None of the values below was calculated or measured; each is a machine-learned estimate of what the named method would yield. Some random noise has been added.

With the surrogate HSE06 hybrid DFT functional, the incremental interstitial binding energy for diamond cubic Si (Fd-3m) containing Al at an interstitial site attached to a complex of one vacancy and four P on adjoining lattice sites (remark: all defects neutral) works out to about 3.99 eV.
As for the Ni(Si)–Ni(Si) center in elemental silicon, the binding energy of the complex (neutral pair from neutral constituents, positive = bound) with surrogate HSE06 hybrid DFT comes out at about 0.2 eV.
Going by surrogate HSE06 hybrid DFT, the binding energy of the complex for neutral pair from neutral constituents (positive means attraction) for the (Fe$_{Si}$ + Mg$_{Ge}$) complex in zinc-blende Si$_{0.5}$Ge$_{0.5}$ (F$\bar{4}$3m, alloy with ordered site occupancy) should be 1.2 eV.
Applied to Br on a lattice site next to an interstitial H atom in Si, surrogate HSE06 hybrid DFT gives the association energy (positive if bound) for neutral pair from neutral constituents as about 2.3 eV.
With exchange and correlation described by surrogate HSE06 hybrid DFT, the binding energy (positive if they attract) (between neutral defects) for the Fe–F complex (Fe$_{\mathrm{Ge}}$–F$_{\mathrm{i}}$) in zinc-blende Si$_{0.5}$Ge$_{0.5}$ (alloy in an ordered configuration) is 0.97 eV.
Turning to a Ba–Ti defect pair (Ba_Ge–Ti_i) in α-germanium, the surrogate HSE06 hybrid DFT complex binding energy (isolated defects minus complex) for neutral defects amounts to 2.5 eV.
For reference, the surrogate HSE06 hybrid DFT binding energy for neutral pair from neutral constituents (positive = bound) for the chlorine-chromium pair (Clᵢ–Cr(Ge)) in diamond-cubic Ge is about 1.2 eV.
[surrogate HSE06 hybrid DFT] The binding energy (neutral defects, positive means attraction) for the Be_Si-In_Si complex in Si (silicon) is about 0.4 eV.
When α-Ge containing B at an interstitial site attached to a complex of one vacancy and three Sb on adjoining lattice sites is treated with surrogate HSE06 hybrid DFT, the trapping energy (energy released when the neutral cluster binds one more neutral interstitial) is 3.7 eV.
Within surrogate HSE06 hybrid DFT, the cumulative binding energy for a single NAsV defect in Si-I (remark: all defects neutral) comes to 4.1 eV.
Entry for the AlV cluster in diamond-cubic germanium after capturing one Li atom in an interstitial position: surrogate HSE06 hybrid DFT sequential binding energy (energy with which the preformed neutral cluster holds one further neutral interstitial) = 1.3 eV.
